ML-r2SCAN+rVV10 gives non-crystalline B0.08C0.66N0.11H0.15 (mass density 2.322 g cm⁻³) (remark: a learned potential made the glass) a mean bond length ⟨d⟩ of 1.456 Å. ML-DFT-r2SCAN predicts that a-Co55Ca34Ge11 (remark: a learned potential made the glass) has a mean bond length ⟨d⟩ of 2.996 Å. ML-r2SCAN+rVV10 gives non-crystalline Se46As33P13Ge8 (remark: a learned potential made the glass) a mean bond length ⟨d⟩ of 2.399 Å. ML-r2SCAN+rVV10 gives non-crystalline Si0.35N0.36H0.29 (mass density 2.031 g cm⁻³) (remark: a learned potential made the glass) a mean bond length ⟨d⟩ of 1.768 Å. ML-r2SCAN+rVV10 predicts that non-crystalline Si0.67Al0.33O0.86N0.65 (remark: a learned potential made the glass) has a mean bond length ⟨d⟩ of 1.738 Å. ML-r2SCAN+rVV10 gives non-crystalline Se43Ge33Te24 (remark: a learned potential made the glass) a mean bond length ⟨d⟩ of 2.478 Å. ML-DFT-r2SCAN predicts that amorphous W74Nb26 (remark: a learned potential made the glass) has a mean bond length ⟨d⟩ of 2.921 Å. ML-r2SCAN+rVV10 gives amorphous Si36W28Nb28In8 oxide (remark: a learned potential made the glass) a mean bond length ⟨d⟩ of 1.833 Å. ML-r2SCAN+rVV10 predicts that non-crystalline Hf0.82Y0.18O1.3N0.41 (remark: a learned potential made the glass) has a mean bond length ⟨d⟩ of 2.159 Å. ML-r2SCAN+rVV10 gives non-crystalline WO3-La2O3-ZrO2-SiO2 (14.6 mol% ZrO2, 12.4 mol% La2O3 and 10.1 mol% SiO2, balance WO3) (remark: a learned potential made the glass) a mean bond length ⟨d⟩ of 2.058 Å. ML-r2SCAN+rVV10 gives amorphous Pb37W34Si29 oxide (remark: a learned potential made the glass) a mean bond length ⟨d⟩ of 2.080 Å. ML-r2SCAN+rVV10 gives non-crystalline Te75Sb16Ge9 (remark: a learned potential made the glass) a mean bond length ⟨d⟩ of 2.828 Å.